# A fitted model's guesses for possibly hypothetical materials (not calculations)

ML-DFT (r2SCAN) run on YH₂/c-BN (110) interface finished: interface energy per unit area = 2.69 J/m²
ML-DFT (r2SCAN) run on Ge6RhPd5 (Cmmm) finished: plasma frequency = 5.31 eV
ML-DFT (r2SCAN) run on Cs₂Mg (P2₁/m, #11), (001) facet finished: vacuum work function = 1.91 eV
ML-DFT (r2SCAN) run on HoAlGa (Pnma), (100) surface finished: vacuum work function = 2.86 eV
ML-DFT (r2SCAN) run on Y2PSe (R-3m), (11-20) surface finished: surface energy σ = 1.01 J/m²
ML-r2SCAN+rVV10 run on amorphous Al₂₇.₃La₁₀.₄Y₅.₆O₃₉.₆N₁₇ (remark: a learned potential made the glass) finished: formation energy per atom (E_form) = -2.81 eV per atom
ML-r2SCAN+rVV10 run on Cu (100)/ML α-In₂Se₃ (octahedral In down) contact finished: unrelaxed work of adhesion = 1.58 J/m²
ML-r2SCAN+rVV10 run on Ba (110)/β-YF3-type YF₃ (001) (remark: this method failed a lab check) finished: interfacial work of separation = 0.82 J/m²
ML-DFT (r2SCAN) run on a-ZrO₂–crystalline ScVC₂ interface, interfacial oxygen 7 nm⁻² (remark: a learned potential made the glass; this method failed a lab check) finished: effective metal work function = 3.76 eV
ML-RPBE run on RhPt₂Zn₁₂Au₂₁ (P1̄, #2), (001) facet finished: surface energy σ = 0.56 J/m²
ML-r2SCAN+rVV10 with HSE06 band edges run on Sn (101)/ML SnSe contact (remark: this method failed a lab check) finished: Schottky barrier to the conduction band = 0.74 eV
ML-HSE06 + spin-orbit coupling run on Cd0.0625Mg0.9375S/In0.1875Al0.8125As0.75Sb0.25 on GaAs(001) (remark: this method failed a lab check) finished: conduction band offset ΔEc (positive if lower in Cd₀.₀₆₂₅Mg₀.₉₃₇₅S) = -0.16 eV
ML-r2SCAN+rVV10 run on Ca2Y3Te4F2 (P-3m1) finished: E_form = -2.28 eV per atom
ML-DFT (r2SCAN) run on Ca2PuO5 (C2/c), (11-1) surface, from the bulk band edges finished: ionization potential = 4.58 eV
ML-DFT (r2SCAN) run on Mg₂La/Ga₂AsP (001) interface finished: interface energy per unit area = -1.37 J/m²
ML-r2SCAN with HSE06 band edges run on Ag₂BeGeS₄ (I4̄, #82), P(S), at the allowed chemical potentials that minimize its formation energy (remark: further charges may be stable) finished: formation energy with the Fermi level at midgap = 1.29 eV
ML-r2SCAN+rVV10 with HSE06 band edges run on Fe (110)/cubic perovskite-type KMgF₃ (110) finished: Schottky barrier to the conduction band = 3.24 eV
an ML model of a learned potential run on amorphous Te-Se-As-Si (17 at.% Se, 5 at.% As and 4 at.% Si, balance Te) finished: dens. = 5.35 g/cm3
ML-HSE06 + spin-orbit coupling run on In₀.₅Ga₀.₅As₀.₉₃₇₅Sb₀.₀₆₂₅/MgSe, pseudomorphic on Zn₀.₆₂₅Cd₀.₃₇₅Se(001) (remark: this method failed a lab check) finished: conduction band offset ΔEc (positive if lower in In₀.₅Ga₀.₅As₀.₉₃₇₅Sb₀.₀₆₂₅) = 0.95 eV
ML-HSE06 + spin-orbit coupling run on InP/In₀.₅Al₀.₂₅Ga₀.₂₅P, pseudomorphic on InP(001) (remark: this method failed a lab check) finished: valence band offset ΔEv (positive if lower in In₀.₅Al₀.₂₅Ga₀.₂₅P) = -0.05 eV
ML-DD-RSH-CAM run on Zn₂SnSe₄ (I4̄, #82), Ir(Sn) (remark: further charges may be stable) finished: (+/0) donor level above the valence band = 0.76 eV
ML-DFT (r2SCAN) run on MnS (Fm-3m), (110) surface, from the bulk band edges finished: ionization potential = 5.22 eV
ML-r2SCAN with HSE06 band edges run on Cd₆SrZr(BO₃)₆ (R3̄, #148), La(Sr), at the allowed chemical potentials that minimize its formation energy (remark: further charges may be stable) finished: formation energy with the Fermi level at midgap = -0.82 eV
ML-hybrid DFT (HSE06) run on CaSc2TiO6 (R3), interstitial H (remark: further charges may be stable) finished: (0/-) acceptor level above the valence band = 4.50 eV